# ML estimates (not first-principles results)

ML-r2SCAN+rVV10 predicts that cubic LaRh₂(110)/β-Mo₂N(001) has a contact potential of 0.05 eV. ML-r2SCAN+rVV10 gives rhombohedral PdCoO₂(01-12)/cubic LiZn(111) a contact potential of 2.13 eV. ML-r2SCAN+rVV10 gives hexagonal Pt₂Si₃(10-10)/trigonal Ti₆O(10-10) a contact potential of 1.56 eV. ML-r2SCAN+rVV10 predicts that fcc Cu(111)/δ-Ni₂Si(001) has a contact potential of 0.16 eV. ML-r2SCAN+rVV10 predicts that cubic LaS(100)/cubic VH₂(110) has a contact potential of -1.84 eV. ML-r2SCAN+rVV10 predicts that D022 NbGa₃(101)/bcc Ta(110) has a contact potential of -0.42 eV. ML-r2SCAN+rVV10 gives tetragonal MnPd(001)/orthorhombic YGe(001) a contact potential of 1.20 eV. ML-r2SCAN+rVV10 gives P63/mmc Ta4AlC3(0001) on P4/mmm PdHg(101) a contact potential of 0.19 eV. ML-r2SCAN+rVV10 gives cubic TiRu(100)/body-centered tetragonal In(001) a contact potential of 0.00 eV. ML-r2SCAN+rVV10 predicts that hexagonal NbB₂(10-11)/tetragonal Nb₄N₅(100) has a contact potential of 1.06 eV. ML-r2SCAN+rVV10 predicts that cubic TbHg(111)/cubic DyH₂(110) has a contact potential of 1.42 eV. ML-r2SCAN+rVV10 predicts that B2 HoMg(100)/rutile IrO₂(110) has a contact potential of -2.92 eV. ML-r2SCAN+rVV10 predicts that D03 Fe₃Si(111)/fcc Cu(111) has a contact potential of -0.95 eV. ML-r2SCAN+rVV10 predicts that I4/m Ti5Te4(110) on Fm-3m La(111) has a contact potential of 0.45 eV. ML-r2SCAN+rVV10 gives trigonal TiTe₂(0001)/hexagonal MnAs(10-11), fit 2 a contact potential of 1.45 eV. ML-r2SCAN+rVV10 predicts that cubic ScSe(100)/cubic HfN(100) has a contact potential of 0.87 eV.